Estimated by a model fitted to DFT

Q: What does ML-estimated HSE06 give for N at a site normally held by O next to Te substituting for O in cuprite Cu2O?
A: The energy lowering upon pairing, N_O(-1) + Te_O(0) → N_O–Te_O(-1) is 0.1 eV.

Task: estimate the ML-estimated HSE06 result for a complex of the Ti-on-Hf substitution and Na at a site normally held by Hf at nearest-neighbour separation in polar orthorhombic HfO2 (remark: shallow levels aren't counted).
Answer: -1/-3 ionization level above the VBM 1.65 eV

Task: estimate the ML-estimated HSE06 result for the Li_C-V_C pair in 4H-SiC (P63mc) (remark: shallow levels aren't counted).
Answer: (+2/+1) level measured from the valence band maximum 0.61 eV

Task: estimate the estimated r2SCAN result for the Mn_Si–V_Si complex in charge state +1 in Si (Fd-3m) (diamond-cubic).
Answer: kinetic barrier to long-range diffusion 1.46 eV

Q: What does surrogate HSE06 give for a complex of indium in place of one gallium atom and a sodium atom at an interstitial site in wurtzite GaN?
A: The binding energy evaluated at the conduction band's bottom is 0.07 eV.

Task: estimate the estimated HSE06 result for bromine on the oxygen site next to a Cu_Zn substitution in zincite (ZnO).
Answer: energy lowering upon pairing, Br_O(+1) + Cu_Zn(0) → Br_O–Cu_Zn(+1) 0.37 eV

Task: estimate the ML-predicted HSE06 result for the interstitial Sn atom in charge state +2 in GaSb (F-43m) (zinc-blende).
Answer: activation energy for migration 1.23 eV

Q: What does ML-predicted HSE06 give for one C atom in an interstitial position as a nearest neighbour of a vacancy on the F sublattice in cubic CaF2 (remark: shallow levels aren't counted)?
A: The location of ε(+1/0) above the valence band edge is 5.3 eV.

Q: What does ML-HSE06 give for substitutional Y on the Ti site adjacent to substitutional Li on the Ti site in anatase TiO2 (remark: shallow levels aren't counted)?
A: The -2/-4 ionization level above the VBM is 1.75 eV.

Q: What does ML-predicted HSE06 give for the interstitial Re atom carrying total charge +1 in BN (F-43m) (zinc-blende)?
A: The migration barrier is 2.42 eV.

Q: What does estimated HSE06 give for a complex of iron in place of one cerium atom and interstitial fluorine in ceria (CeO2) (Fm-3m) (remark: shallow levels aren't counted)?
A: The position of the -2/-3 level above the VBM is 2.64 eV.

Task: estimate the surrogate HSE06 result for a Si_Al substitution next to a Cu interstitial in α-Al2O3.
Answer: pair binding energy for a Fermi level at the valence band's top -1.03 eV

Task: estimate the surrogate HSE06 result for the As_C-La_C complex in diamond (remark: shallow levels aren't counted).
Answer: energy of the +2/+1 transition below the conduction band bottom 3.88 eV

Q: What does surrogate HSE06 give for a cadmium atom occupying a silicon site paired with a Cu_Si substitution in zircon, ZrSiO4 (remark: shallow levels aren't counted)?
A: The 0/-1 ionization level above the VBM is 1.36 eV.

Q: What does ML-predicted HSE06 give for C_O + V_O complex [+2] in HfSiO4 (zircon-type)?
A: The migration barrier is 2.13 eV.

Task: estimate the ML-estimated HSE06 result for the Cu_Y-O_i complex in cubic Y2O3 (Ia-3).
Answer: binding energy for all-neutral constituents 1.18 eV

Task: estimate the ML-HSE06 result for hafnium substituting for gallium paired with a Si_Ga substitution in beta-Ga2O3 (C2/m).
Answer: binding energy (positive if they attract) (Hf_Ga(+1) + Si_Ga(+1) → Hf_Ga–Si_Ga(+2)) -0.28 eV

Task: estimate the ML-HSE06 result for a complex of one S atom in place of a host O atom and the H_i defect at nearest-neighbour separation in crystalline InGaZnO4, with Ga and Zn ordered in rows (remark: shallow levels aren't counted).
Answer: transition level above valence band (+5/+3) 0.27 eV

Task: estimate the surrogate HSE06 result for a complex of barium at a silicon site and a V_N vacancy in β-Si3N4 (P63/m).
Answer: energy gain upon Ba_Si(+1) + v_N(+1) → Ba_Si–v_N(+2) 4.19 eV

Q: What does ML-predicted HSE06 give for N atom at an interstitial site in charge state -1 in InP (F-43m) (zinc-blende)?
A: The energy barrier for diffusion (excluding formation) is 1.7 eV.

Q: What does ML-predicted r2SCAN give for the -2 state of mobile interstitial S in ZnTe (zinc-blende)?
A: The diffusion barrier is 1.22 eV.

Q: What does ML-HSE06 give for the Ba_Mg-V_O pair in rock-salt MgO (remark: shallow levels aren't counted)?
A: The ε(+2/+1) above the valence band maximum is 2.93 eV.

Task: estimate the estimated HSE06 result for the F_S-Nb_Mo pair in 2H-MoS2.
Answer: binding energy when E_F lies at the conduction band's bottom 0.19 eV

Q: What does estimated HSE06 give for a complex of a Re_La substitution and substitutional Si on the La sublattice in hexagonal La2O3 (remark: shallow levels aren't counted)?
A: The ε(+3/+2) referenced to the valence band edge is 3.21 eV.